At the ML-r2SCAN+rVV10 level, I-42d copper aluminum ditelluride (110) with a Fm-3m barium selenide (100) overlayer shows a shortest nearest-neighbour distance across the interface of 2.39 Å.
According to ML-r2SCAN+rVV10, Pm-3n Mo$_3$Ge(111) with a P2$_1$3 cobalt monosilicide (111) overlayer has a shortest nearest-neighbour distance across the interface of 2.35 Å.
At the ML-r2SCAN+rVV10 level, Fm-3m Th(100) on F-43m GaN(100), fit 2 shows a shortest nearest-neighbour distance across the interface of 2.28 Å.
According to ML-r2SCAN+rVV10, P63/mmc AgCoO2(0001) on Pnma LaLuO3(111) has a shortest nearest-neighbour distance across the interface of 2.05 Å.
At the ML-r2SCAN+rVV10 level, I-42d copper aluminum diselenide (110) with a Fd-3m HfW$_2$(111) overlayer, lattice match 4 shows a shortest nearest-neighbour distance across the interface of 2.52 Å.
At the ML-r2SCAN+rVV10 level, P6$_3$mc indium nitride (11-20) with a C2/m niobium diarsenide (001) overlayer shows a shortest nearest-neighbour distance across the interface of 1.98 Å.
At the ML-r2SCAN+rVV10 level, P63mc MgTe(10-10) on Fd-3m Ge(100) shows a shortest nearest-neighbour distance across the interface of 2.65 Å.
According to ML-r2SCAN+rVV10, P63/mmc AuSn(10-10) on P4/mbm Ta3B2(110), fit 2 has a shortest nearest-neighbour distance across the interface of 2.53 Å.
At the ML-r2SCAN+rVV10 level, Pnnm ruthenium diarsenide (101) with a Fm-3m rubidium hydride (100) overlayer shows a shortest nearest-neighbour distance across the interface of 1.66 Å.
At the ML-r2SCAN+rVV10 level, Pm-3m Sc$_3$InN(111) with a Pnma IrGe(011) overlayer, lattice match 4 shows a shortest nearest-neighbour distance across the interface of 2.47 Å.
According to ML-r2SCAN+rVV10, P63/mmc WSe2(0001) on Fm-3m PbSe(100) has a shortest nearest-neighbour distance across the interface of 3.51 Å.
At the ML-r2SCAN+rVV10 level, Fd-3m calcium pyrotantalate (110) with a Pm-3m LuMg(100) overlayer shows a shortest nearest-neighbour distance across the interface of 2.04 Å.